# Learned estimates of DFT results for real and hypothetical materials

1. Sr7V3P9 (P2, monoclinic), (101) slab: ML-r2SCAN specific surface energy 0.71 J m⁻²
2. La2B3Ge (Pmm2, orthorhombic): ML-r2SCAN E_f -0.60 eV/atom
3. junction between YxBi1−xScO3 (x = 0.5) and BaSnxTi1−xO3 (x = 0.5) (substrate: KTa0.75Nb0.25O3(001)): an ML model of a dielectric-dependent hybrid + SOC (remark: this method failed a lab check) electron barrier from Y0.5Bi0.5ScO3 into BaSn0.5Ti0.5O3 -0.36 eV
4. a-Al0.9La0.1O1.5/ML MoS2: ML-r²SCAN with hybrid band edges (remark: a learned potential made the glass; this method failed a lab check) conduction band offset (CBO, barrier for electrons) 2.60 eV
5. TiO2(100) (P42/mnm)/Cu(110) interface: ML-r²SCAN+rVV10 (remark: this method failed a lab check) W_sep 1.01 J m⁻²
6. Na2PdSe2 (Cmc21, orthorhombic), (010) slab, from the bulk band edges: ML-r²SCAN+rVV10 IP 4.38 eV
7. BaLaAuTe3 (P21/m, monoclinic), (10-1) slab: ML-r²SCAN+rVV10 IP 3.70 eV
8. Sr7CaLa14Sc2Sb12N8 (Pm): ML-r²SCAN+rVV10 predicted band gap 0.00 eV
9. Al7Cr8Pt7RhSe32 (P1, triclinic): ML-r²SCAN+rVV10 shear modulus 35.0 GPa
10. Ba6UN2 (C2/m, monoclinic): ML-r²SCAN+rVV10 plasma frequency ωp 1.43 eV
11. BiAlO3 (Cc, monoclinic), H(i): ML-DD-RSH-CAM (remark: further charges may be stable) (-/0) level relative to the valence band maximum 4.48 eV
12. Sc2Sn2O7 (C2/m, monoclinic), migration of the Sc vacancy, ion charge: 3, path: the easiest: ML-r²SCAN on a learned potential's paths diffusion barrier 1.86 eV
13. amorphous GaLuO3 on SiGe: ML-r²SCAN with hybrid band edges (remark: a learned potential made the glass; this method failed a lab check) conduction band offset (CBO, barrier for electrons) 1.07 eV
14. Zr2Ti3V3Fe8 (P4/mmm, tetragonal): ML-r2SCAN E_f -0.10 eV/atom
15. amorphous Zr17.8Ba9.3Si5.6Al4.5O62.8: ML-r²SCAN+rVV10 (remark: a learned potential made the glass) mass per unit volume 4.71 g/cm³
16. Si3Ga (Pmmn, orthorhombic): ML-PBEsol compression modulus 84 GPa